A fitted model's guesses for known or invented materials (not first-principles results)

- rhombohedral Ca<sub>2</sub>NiWO<sub>6</sub> (R3, No. 146), at a temperature of 300 K: ML-r2SCAN+U percentage contribution of tunneling to thermal conductivity 8.4
- monoclinic HgSi<sub>2</sub>O<sub>2</sub>(PO<sub>4</sub>)<sub>2</sub> (P2<sub>1</sub>/c, No. 14), at a temperature of 300 K: ML-r2SCAN percentage contribution of tunneling to thermal conductivity 22.3
- trigonal Li<sub>4</sub>SnO<sub>4</sub> (P3m1, No. 156), at a temperature of 300 K: ML-r2SCAN percentage contribution of tunneling to thermal conductivity 5.1
- LuCaO2(O2) (Cm), at 300 K: ML-r2SCAN percentage contribution of tunneling to thermal conductivity 3.2
- monoclinic Tl<sub>3</sub>Ni<sub>2</sub>PaO<sub>6</sub> (C2/m, No. 12), at a temperature of 300 K: ML-r2SCAN+U percentage contribution of tunneling to thermal conductivity 13.7
- trigonal AgCaInF<sub>6</sub> (P-31c, No. 163), at a temperature of 300 K: ML-r2SCAN percentage contribution of tunneling to thermal conductivity 30.6
- AcHSe (P63/mmc), at 300 K: ML-r2SCAN percentage contribution of tunneling to thermal conductivity 0.8
- orthorhombic ScGaS<sub>3</sub> (Cmc2<sub>1</sub>, No. 36), at a temperature of 300 K: ML-r2SCAN+rVV10 percentage contribution of tunneling to thermal conductivity 1.3
- trigonal Sr<sub>3</sub>Zn<sub>2</sub>Cu<sub>2</sub>As<sub>4</sub> (P-3m1, No. 164), at a temperature of 300 K: ML-r2SCAN percentage contribution of tunneling to thermal conductivity 3.9
- trigonal CdZnS<sub>2</sub> (P312, No. 149), at a temperature of 300 K: ML-r2SCAN percentage contribution of tunneling to thermal conductivity 1.7
- monoclinic K<sub>2</sub>Mg<sub>2</sub>O<sub>3</sub> (P2<sub>1</sub>/c, No. 14), at a temperature of 300 K: ML-r2SCAN percentage contribution of tunneling to thermal conductivity 17.0
- monoclinic Sc<sub>3</sub>TaO<sub>7</sub> (P2/c, No. 13), at a temperature of 300 K: ML-r2SCAN percentage contribution of tunneling to thermal conductivity 16.8
- tetragonal magnesium silicon nitride (I-42d, No. 122), at a temperature of 300 K: ML-r2SCAN percentage contribution of tunneling to thermal conductivity 0.5
- rhombohedral silver chromium diselenide (R3m, No. 160), at a temperature of 300 K: ML-r2SCAN percentage contribution of tunneling to thermal conductivity 12.6
- CaI2 (P-62m), at 300 K: ML-r2SCAN+rVV10 percentage contribution of tunneling to thermal conductivity 10.0
- orthorhombic AcGaS<sub>3</sub> (Pbcm, No. 57), at a temperature of 300 K: ML-r2SCAN percentage contribution of tunneling to thermal conductivity 10.1